Task: estimate the ML-r2SCAN+rVV10, averaged at 300 K result for GaAlO2 (gallium aluminum oxide) (Pna2_1).
Answer: average hole effective mass 1.5 m_0

Q: What does ML-DFT-r2SCAN give for Cl2 F4 K1 Rb1 Ru1 (Pna2_1)?
A: The hole effective mass mp* is 21 m_0.